ML-r2SCAN+rVV10 with HSE06 band edges gives the P4/nmm HfSiS(001)/P2_1/m V2O5(001) contact (remark: this method failed a lab check) a φBn of 0.30 eV. ML-r2SCAN+rVV10 with HSE06 band edges gives the P4/mmm TiAl(101)/F-43m GaP(110) contact (remark: this method failed a lab check) a φBn of 0.99 eV. ML-r2SCAN+rVV10 with HSE06 band edges gives the R-3 Pd20Te7(01-12)/P-4m2 Si3Ge(112) [diamond structure (110)] contact (remark: this method failed a lab check) a φBn of 0.51 eV. ML-r2SCAN+rVV10 with HSE06 band edges predicts that I4/mcm TiSb2(112) on F-43m ZnS(100) (remark: this method failed a lab check) has a φBn of 1.70 eV. ML-r2SCAN+rVV10 with HSE06 band edges gives the Pnma Pd3B(010)/P-3m1 MgBr2(0001) contact (remark: this method failed a lab check) a φBn of 1.16 eV. ML-r2SCAN+rVV10 with HSE06 band edges gives Cmcm HfGe2(010) on P63mc CdS(10-10) (remark: this method failed a lab check) a φBn of 0.16 eV. ML-r2SCAN+rVV10 with HSE06 band edges gives the Fm-3m YB12(111)/Pnma BaSi2O5(100) contact (remark: this method failed a lab check) a φBn of 4.58 eV. ML-r2SCAN+rVV10 with HSE06 band edges gives the I4/mmm Pt2Si(100)/P4/mbm KRhCl4(102) contact (remark: this method failed a lab check) a φBn of 0.87 eV. ML-r2SCAN+rVV10 with HSE06 band edges gives Fm-3m CoSi2(111) on F-43m AlAs(110) (remark: this method failed a lab check) a φBn of 0.73 eV. ML-r2SCAN+rVV10 with HSE06 band edges predicts that the P6_3/mmc Cr2AlC(0001)/P6_3/mmc K3Sb(10-11) contact (remark: this method failed a lab check) has a φBn of -0.17 eV. ML-r2SCAN+rVV10 with HSE06 band edges predicts that the P6_3/mmc La(0001)/Pnma GeSe(100) contact (remark: this method failed a lab check) has a φBn of 0.28 eV. ML-r2SCAN+rVV10 with HSE06 band edges predicts that the I4/mcm Ta2Si(101)/R-3m KNdTe2(10-14) contact (remark: this method failed a lab check; 4f levels left out) has a φBn of 0.35 eV.